Surrogate-model predictions (not calculations)

Nb₃In deposited on a-HfSiO₄ by ML-r²SCAN (remark: a learned potential made the glass; this method failed a lab check) -> Φm,eff 4.20 eV
PbAu deposited on a-SiO₂ by ML-r²SCAN (remark: a learned potential made the glass; this method failed a lab check) -> Φm,eff 3.85 eV
PbZr on amorphous HfO2 with 4.5 O/nm² between them by ML-r²SCAN (remark: a learned potential made the glass; this method failed a lab check) -> Φm,eff 3.85 eV
crystalline MoVN₂ deposited on a-ZrO₂, with 4.5 interfacial O atoms per nm² by ML-r²SCAN (remark: a learned potential made the glass; this method failed a lab check) -> Φm,eff 5.03 eV
AlW deposited on a-Al₂O₃ by ML-r²SCAN (remark: a learned potential made the glass; this method failed a lab check) -> Φm,eff 3.74 eV
Pt₃Ru deposited on a-Al₂O₃ by ML-r²SCAN (remark: a learned potential made the glass; this method failed a lab check) -> Φm,eff 5.22 eV
crystalline Au3Zn on amorphous ZrO2 by ML-r²SCAN (remark: a learned potential made the glass; this method failed a lab check) -> Φm,eff 4.54 eV
crystalline Nb₃Al deposited on a-ZrO₂, with 4.5 interfacial O atoms per nm² by ML-r²SCAN (remark: a learned potential made the glass; this method failed a lab check) -> Φm,eff 3.81 eV
crystalline Ru₃Ti deposited on a-HfSiO₄, with 4.5 interfacial O atoms per nm² by ML-r²SCAN (remark: a learned potential made the glass; this method failed a lab check) -> Φm,eff 4.85 eV
Nb3Co on amorphous ZrO2 by ML-r²SCAN (remark: a learned potential made the glass; this method failed a lab check) -> Φm,eff 3.92 eV
crystalline NbTiN₂ deposited on a-HfSiO₄ by ML-r²SCAN (remark: a learned potential made the glass; this method failed a lab check) -> Φm,eff 3.94 eV
Mo3Ni on amorphous Al2O3 with 4.5 O/nm² between them by ML-r²SCAN (remark: a learned potential made the glass; this method failed a lab check) -> Φm,eff 4.59 eV